NaCdAlP2 (P2/m, #10) | ML-r²SCAN | effective mass of electrons: 0.35 mₑ
K4InSbCl12 (P4/mmm, #123) | ML-r²SCAN+rVV10 | effective mass of electrons: 0.90 mₑ
LuDy15O24 (C2, #5) | ML-r²SCAN | effective mass of electrons: 0.51 mₑ
K3YAc2S6 (C2/m) | ML-r²SCAN+rVV10 | effective mass of electrons: 0.64 mₑ
Mn3Cr3Al2O16 (P1) | ML-r²SCAN+U | effective mass of electrons: 8.7 mₑ
SnC2NH8I2Br (P1, #1) | ML-r²SCAN | effective mass of electrons: 0.63 mₑ
MgPuBr6 (P-31m, #162) | ML-r²SCAN+rVV10 | effective mass of electrons: 15.9 mₑ
Cs3Na8Li3Al2H20 (Cm, #8) | ML-r²SCAN | effective mass of electrons: 0.70 mₑ
Y2Te4O11 (C2/c) | ML-r²SCAN | effective mass of electrons: 2.15 mₑ
K4CaMn3Cl12 (Im-3m) | ML-r²SCAN+U | effective mass of electrons: 1.74 mₑ
ZnMn2UO6 (I4/mcm, #140) | ML-r²SCAN+U | effective mass of electrons: 9.7 mₑ
NaMgRhH6 (P-31c, #163) | ML-r²SCAN | effective mass of electrons: 0.73 mₑ
C16H13NO3S (P-1, #2) | ML-r²SCAN+rVV10 | effective mass of electrons: 7.7 mₑ
AsH32Br7N7Cl (P-1, #2) | ML-r²SCAN | effective mass of electrons: 1.47 mₑ
O17H17N3Zn (C2/c) | ML-r²SCAN+rVV10 | effective mass of electrons: 13.5 mₑ
MgCrMo(PO4)2F2 (P1) | ML-r²SCAN+U | effective mass of electrons: 6.8 mₑ
Cd2Ag4Ge2Te3Se3S2 (P1, #1) | ML-r²SCAN | effective mass of electrons: 0.123 mₑ
Rb3BiCl6 (P2_1/c, #14) | ML-r²SCAN+rVV10 | effective mass of electrons: 2.05 mₑ
LaSiAsP2 (P-1) | ML-r²SCAN+rVV10, without spin-orbit coupling, over all directions | effective mass of electrons: 0.46 mₑ
CuZrSeO6 (C2/c, #15) | ML-r²SCAN | effective mass of electrons: 4.8 mₑ
C6H20As6O8Pt (P-1, #2) | ML-r²SCAN+rVV10 | effective mass of electrons: 2.44 mₑ
KNaGa2Br8 (P-3) | ML-r²SCAN+U+rVV10 | effective mass of electrons: 0.44 mₑ
TlCoMnCl6 (P2_1, #4) | ML-r²SCAN+U | effective mass of electrons: 16.4 mₑ
WSbOF9 (P21/c) | ML-r²SCAN+rVV10 | effective mass of electrons: 22.5 mₑ
In3AsSe6 (P21/m) | ML-HSE06 with spin-orbit coupling where it matters, over all directions | effective mass of electrons: 0.29 mₑ
BaMnSeF (Cmme, #67) | ML-r²SCAN | effective mass of electrons: 1.64 mₑ
BaV2O6 (C2/c, #15) | ML-r²SCAN | effective mass of electrons: 5.8 mₑ
Tl3Zn2F7 (I4/mmm, #139) | ML-r²SCAN | effective mass of electrons: 0.58 mₑ
Sr4SeS3 (C2/m) | ML-r²SCAN, over all directions | effective mass of electrons: 0.41 mₑ
Cu3TaNbO8 (P1, #1) | ML-r²SCAN | effective mass of electrons: 5.6 mₑ
CaBe7Si8N16 (P1, #1) | ML-r²SCAN | effective mass of electrons: 0.74 mₑ
LiZnAsO4 (Imma, #74) | ML-r²SCAN | effective mass of electrons: 0.39 mₑ